Estimates, from a fitted model

ML-estimated band-gap energy [eV]:
Se0.97S0.03Cl4 (C2/c, #15) is 3.1
Ba0.6Ag0.4MgBiF is 0.47
Cc Na0.61Tl0.39AsSe2 is 1.7
In3AsS3 (R3m, #160) is 1.7
ordered AlSb0.8P0.2 is 1.6
RbBi0.98As0.02Te2 is 0.52
NaSm0.6Gd0.4Nb2S6 (P21/c, #14) is 0.9
Rb4ScTe2I3O15 is 3.4
ZnBaS2 is 3.4
LiAlBr0.01I3.99O12 is 4.4
Nd4Ge3S11.4O0.6 is 2.6
As0.12P0.88 is 0.24
I-4 Li2ZnGeTe4 is 1.1
GaSnAsSe is 0.74
LuKO3 is 4.0
Fe1.96Ni0.04O3 is 2.1